ML-r²SCAN + SOC gives Ta2Ni2GaSb in I-42d a conduction spin splitting of 0.2 meV.
ML-r²SCAN+rVV10 with HSE06 band edges gives H at an interstitial site in As2 Te3 in C2/m (in the growth regime where the defect forms most readily) (remark: further charges may be stable) a formation energy with Fermi level at valence band top (charge -1) of 2.11 eV.
ML-r²SCAN+rVV10 predicts that CaZnPt2Ge in I-4m2 has a cohesive energy of 4.84 eV/atom.
ML-HSE gives As3 Cs4 P1 S12 in R3m a volume of 31.4 Å³/atom.